None of the values below was calculated or measured; each is a machine-learned estimate of what the named method would yield. Some random noise has been added.

The ML-r2SCAN functional places the relaxed film-substrate work of separation for an interface holding 1.0e15 atoms/cm² of S between Al3Sc(111) and C54-type TiSi2(111) (remark: not checked against measurements) at 1.2 J m⁻².
Note on RuO2(100) coated with Ni(111), with 5.4 atoms of Cl per square nanometre at the boundary (remark: not checked against measurements): relaxed separation work (lower of the values for leaving the impurity on the film or on the substrate) with ML-r2SCAN is about 0.7 J m⁻².
Within ML-r2SCAN, the interface segregation energy (lowest-energy interface site minus semiconductor bulk site) for the Li/Ge(110) interface with one S atom in place of a host Ge atom (remark: an idealized interface) comes to about -4.0 eV.
We report the ML-HSE06 binding energy (positive if they attract) (between neutral defects) for the tungsten-aluminum pair (W_{Ge}–Alᵢ) in zinc-blende SiGe (an ordered alloy) as 2.4 eV.
Density functional theory with ML-r2SCAN puts the segregation energy (negative when the best interface site is more stable than a site inside the semiconductor) for the RhSi (FeSi type)/Si(100) heterointerface hosting a single Ni interstitial (remark: an idealized interface) at about -2.0 eV.
The short answer is that the ML-HSE06 pairing energy for neutral defects (energy released on pairing) for a Ni-for-Ge substitution complexed with a Sb-for-O substitution in tetragonal GeO2 is 2.3 eV.
